Approximate values: calculated results with some random noise added.

For the solute energy within In0.5Al0.5As referenced to that within InP of a substitutional S impurity (As or P site) at the In0.5Al0.5As/InP(001) interface (1.43×10¹⁴ per cm²), approximate hybrid DFT (HSE06) yields about 0.14 eV.
Approximate hybrid DFT (HSE06) puts the solute energy within Al0.25Ga0.75As referenced to that within GaAs for Al0.25Ga0.75As on GaAs(001) with F incorporated interstitially at the interface (1.56×10¹⁴ per cm²) at about -0.7 eV.
Property: solute partitioning energy from silicon into Si0.5Ge0.5; system: Sn substituting for Ge or Si at the Si0.5Ge0.5/Si(110) heterointerface (1.19×10¹⁴ per cm²) (remark: the alloy is an ordered stand-in); approximate DFT (r2SCAN) value: about 0.1 eV.
With approximate hybrid DFT (HSE06), the partitioning energy (bulk Ge minus bulk Si) for an interfacial Sb_Ge or Sb_Si defect in the Ge/Si(111) heterostructure (1.95×10¹⁴ per cm²) is about 0.3 eV.
For the Si0.75Ge0.25/Si(001) heterojunction with Br incorporated interstitially at the interface (1.69×10¹⁴ per cm²) (remark: the alloy is an ordered stand-in), we find the approximate hybrid DFT (HSE06) solute partitioning energy from silicon into Si0.75Ge0.25 to be about -0.2 eV.
We report the approximate hybrid DFT (HSE06) partitioning energy (bulk Ge minus bulk Si) for Sb in place of Ge or Si at the interface of Ge on Si(110) (1.59×10¹⁴ per cm²) as about 0.08 eV.
The value we adopt for the approximate hybrid DFT (HSE06) solute energy within Al0.25Ga0.75N referenced to that within GaN of a substitutional Si impurity (Al or Ga site) at the Al0.25Ga0.75N/GaN(0001) interface (2.85×10¹⁴ per cm²) is -0.05 eV.
For reference, the approximate DFT (r2SCAN) solute energy within AlAs referenced to that within GaAs for substitutional Bi on the As site at the AlAs/GaAs(001) interface (1.56×10¹⁴ per cm²) is about 0.44 eV.
Method: approximate hybrid DFT (HSE06); property: partitioning energy (bulk Ge minus bulk Si); structure: N in place of Ge or Si at the interface of Ge on Si(110) (1.59×10¹⁴ per cm²) (remark: another sort of site lies lower); value: about 0.35 eV.
The approximate DFT (r2SCAN) functional places the solute energy within In0.5Al0.5P referenced to that within In0.5Ga0.5P for B in place of Al, Ga or In at the interface of In0.5Al0.5P on In0.5Ga0.5P(001) (1.55×10¹⁴ per cm²) at 0.03 eV.
The approximate hybrid DFT (HSE06) prediction for the solute partitioning energy from silicon into Si0.5Ge0.5 of Pb substituting for Ge or Si at the Si0.5Ge0.5/Si(111) heterointerface (1.95×10¹⁴ per cm²) (remark: the alloy is an ordered stand-in) is 0.12 eV.
Note that the approximate hybrid DFT (HSE06) solute energy within AlAs referenced to that within GaAs for substitutional Te on the As site at the AlAs/GaAs(001) interface (1.56×10¹⁴ per cm²) is -0.1 eV.
We report the approximate DFT (r2SCAN) solute partitioning energy from germanium into Si0.5Ge0.5 for Tl in place of Ge or Si at the interface of Si0.5Ge0.5 on Ge(001) (1.55×10¹⁴ per cm²) (remark: the alloy is an ordered stand-in) as about 0.2 eV.
Method: approximate hybrid DFT (HSE06); property: solute energy within In0.5Ga0.5As referenced to that within InP; structure: a substitutional B impurity (Ga or In site) at the In0.5Ga0.5As/InP(001) interface (1.43×10¹⁴ per cm²); value: 0.0 eV.
For a system consisting of substitutional N on the P site at the In0.5Al0.5P/In0.5Ga0.5P(001) interface (1.55×10¹⁴ per cm²), the approximate DFT (r2SCAN) solute energy within In0.5Al0.5P referenced to that within In0.5Ga0.5P is about -0.5 eV.
Checked the approximate hybrid DFT (HSE06) solute partitioning energy from silicon into Si0.75Ge0.25 for the Si0.75Ge0.25/Si(110) heterojunction with Cu incorporated interstitially at the interface (1.19×10¹⁴ per cm²) (remark: the alloy is an ordered stand-in) and got about 0.07 eV.
